Calculated results with some random noise added

1. ordered Hf$_{0.5}$Zr$_{0.5}$O$_2$ (Pc), H interstitial next to a Zr-site vacancy, an ordered alloy: approximate HSE06 (remark: v_Zr can rearrange into a lower defect) complex binding energy for $\mathrm{V_{Zr}}$ (q = -2) + $\mathrm{H_{i}}$ (q = +1) -> ($\mathrm{V_{Zr}}$–$\mathrm{H_{i}}$) (q = -1) (> 0 is attractive) 2.06 eV
2. baddeleyite-type HfO$_2$, La dopant on a Hf site: approximate HSE06 (-/0) acceptor level above the valence band 0.06 eV
3. Si, substitutional N dopant next to a substitutional B dopant: approximate HSE06 (-/0) acceptor level above the valence band 0.84 eV
4. wurtzite GaN (P63mc), B on Ga's site next to Zn on Ga's site: approximate HSE06 complex binding energy for $\mathrm{B_{Ga}}$ (q = 0) + $\mathrm{Zn_{Ga}}$ (q = -1) -> ($\mathrm{B_{Ga}}$–$\mathrm{Zn_{Ga}}$) (q = -1) (> 0 is attractive) 0.45 eV